Neural-network predictions for known or invented materials.

Within ML-r²SCAN, the (02-21) surface of Gd2MnAl3 (space group R-3m) is found to have a workfunction of 3.6 eV.

Within ML-r²SCAN with hybrid band edges, the 4H-SiC–a-Ca$_{0.9}$Sc$_{0.1}$O$_{1.05}$ interface (remark: a learned potential made the glass; this method failed a lab check) is found to have a conduction band offset (barrier for electrons) of -0.5 eV.